Estimated by a model fitted to DFT

[surrogate r2SCAN+rVV10] trigonal Ag₂BaS₂(101̄1) with a tetragonal Hf₂Ge(101) overlayer (remark: this method failed a lab check: work of separation): interfacial work of separation = 1.6 J/m²
[surrogate r2SCAN+rVV10] cubic PrH₂(110) with a hexagonal Dy(0001) overlayer: interfacial work of separation = 1.88 J/m²
[surrogate r2SCAN+rVV10] Im-3m Na(110) on P42/nmc Nb4O5(101): interfacial work of separation = 1.2 J/m²
[surrogate r2SCAN+rVV10] Ta(110) on MgWO4(−111) (wolframite structure) (remark: this method failed a lab check: a work of adhesion's change between two substrates): interfacial work of separation = 2.22 J/m²
[surrogate r2SCAN+rVV10] cubic BaSnO₃(100) with a cubic Fe₃Si(100) overlayer (remark: this method failed a lab check: work of separation): interfacial work of separation = 3.17 J/m²
[surrogate r2SCAN+rVV10] cubic Cu₂O(110) with an orthorhombic Sr₂SnS₄(100) overlayer: interfacial work of separation = 1.15 J/m²
[surrogate r2SCAN+rVV10] Fm-3m Pt(100) on R-3m Ba3V2O8(01-15) (remark: this method failed a lab check: work of separation): interfacial work of separation = 1.16 J/m²
[surrogate r2SCAN+rVV10] hexagonal Hf₅Ge₃(101̄0) with a hexagonal Nb₂AlC(0001) overlayer: interfacial work of separation = 4.4 J/m²
[surrogate r2SCAN+rVV10] tetragonal WSi₂(110) with a hexagonal TaSi₂(101̄1) overlayer: interfacial work of separation = 3.49 J/m²
[surrogate r2SCAN+rVV10] tetragonal NbPd₃(001) with a hexagonal Pt₂B(0001) overlayer: interfacial work of separation = 4.57 J/m²
[surrogate r2SCAN+rVV10] Pm-3m ZrRh3(110) on I23 Bi12SiO20(110) (remark: this method failed a lab check: work of separation): interfacial work of separation = 2.41 J/m²
[surrogate r2SCAN+rVV10] P42/mnm MnO2(100) on Fm-3m CaF2(111): interfacial work of separation = 0.63 J/m²
[surrogate r2SCAN+rVV10] cubic CoAl(110) with a cubic ScAl₃(100) overlayer: interfacial work of separation = 3.58 J/m²
[surrogate r2SCAN+rVV10] tetragonal Pt₂Si(100) with a hexagonal YB₂(101̄0) overlayer: interfacial work of separation = 3.99 J/m²
[surrogate r2SCAN+rVV10] tetragonal Mn₂Au(110) with a hexagonal YGa₂(112̄0) overlayer: interfacial work of separation = 2.41 J/m²
[surrogate r2SCAN+rVV10] Pnma LaYO3(100) on P4mm PbTiO3(100): interfacial work of separation = 1.89 J/m²
[surrogate r2SCAN+rVV10] Pm-3m YbHg(110) on Fm-3m SrS(100) (remark: this method failed a lab check: work of separation): interfacial work of separation = 0.79 J/m²
[surrogate r2SCAN+rVV10] monoclinic HgCdO₂(100) with a trigonal MgI₂(0001) overlayer: interfacial work of separation = 0.32 J/m²
[surrogate r2SCAN+rVV10] Fm-3m Pb(100) on Fm-3m Cs2ZrCl6(110) (remark: this method failed a lab check: work of separation): interfacial work of separation = 0.19 J/m²
[surrogate r2SCAN+rVV10] trigonal BaMg₂Sb₂(0001) with a rhombohedral UO₂F₂(0001) overlayer: interfacial work of separation = 0.7 J/m²
[surrogate r2SCAN+rVV10] tetragonal Nb₅Ge₃(110) with a cubic V₃Sn(110) overlayer: interfacial work of separation = 5.16 J/m²
[surrogate r2SCAN+rVV10] P21/m Nb2Se3(10-1) on Fm-3m TaC(100): interfacial work of separation = 0.96 J/m²
[surrogate r2SCAN+rVV10] cubic La₂Hf₂O₇(110) with a cubic Nb₃Te(110) overlayer (remark: this method failed a lab check: work of separation): interfacial work of separation = 1.44 J/m²
[surrogate r2SCAN+rVV10] Ia-3 Gd2O3(110) on Pnma Ca2Si(011): interfacial work of separation = 1.45 J/m²
[surrogate r2SCAN+rVV10] Cmmm Ta5B6(010) on Pm-3m NbIr3(110): interfacial work of separation = 6.05 J/m²
[surrogate r2SCAN+rVV10] cubic LiZn(100) with a tetragonal Ta₄N₅(001) overlayer: interfacial work of separation = 1.64 J/m²
[surrogate r2SCAN+rVV10] TiAl(101) on TaN-ended TaN(0001) (ε-TaN structure) (remark: this method has passed no lab check, and failed one on pairs that react): interfacial work of separation = 3.44 J/m²
[surrogate r2SCAN+rVV10] orthorhombic Ir₃Si₄(100) with a tetragonal Ir₃Si(001) overlayer: interfacial work of separation = 4.61 J/m²
[surrogate r2SCAN+rVV10] Hf(0001) on BaO-ended BaTiO3(001) (cubic perovskite structure) (remark: this method failed a lab check: a work of adhesion's change between two substrates): interfacial work of separation = 1.41 J/m²
[surrogate r2SCAN+rVV10] tetragonal Ti₃Ge(101) with a hexagonal BaAg₅(0001) overlayer: interfacial work of separation = 2.24 J/m²
[surrogate r2SCAN+rVV10] cubic PbTe(110) with a cubic Ir₂P(110) overlayer (remark: this method failed a lab check: work of separation): interfacial work of separation = 1.55 J/m²
[surrogate r2SCAN+rVV10] hexagonal WS₂(0001) with a cubic LiI(111) overlayer: interfacial work of separation = 0.28 J/m²